Estimated by a model fitted to DFT

1. Fm-3m YH2(110) on P4/mbm Hf3Si2(100): surrogate r²SCAN+rVV10 ideal work of separation 2.26 J m⁻²